These calculated values have been blurred a little, so none is exact.

The approximate HSE functional places the transition level above valence band (+2/0) for substitutional B on the Mg site next to substitutional Ga on the Mg site in rock-salt MgO at about 5.18 eV.
Approximate HSE migration barrier (along [0 0 1]) for Au_i diffusion in TiO2 (P4_2/mnm, rutile, q = +1): about 0.5 eV.
Density functional theory with approximate r2SCAN (Ansatz, on VASP's structure) puts the shift of the electron barrier for substitutional As on Si site 8 (7 Ti and 2 Si neighbors) in the film of the amorphous Ti0.50Si0.50/Si contact (sample 15) at about 0.0 eV.
The approximate r2SCAN+rVV10 with HSE06 band edges number for the conduction offset (film less substrate) of Pc Ag2ZnSiS4(010) on F-43m AlP(111)A is about 0.02 eV.
With exchange and correlation described by approximate HSE, the binding energy (positive if they attract) (Fermi level at mid-gap) for substitutional Sc on the Si site next to substitutional Sc on the Si site in 4H-SiC is -0.82 eV.
